Estimated by a model fitted to DFT

ML-r²SCAN+rVV10 run on cubic VN (100)/triclinic HfZrO4 (110) [baddeleyite (110)] junction (remark: this method failed a lab check: work of separation) finished: ideal work of separation (W_sep) = 1.52 J/m2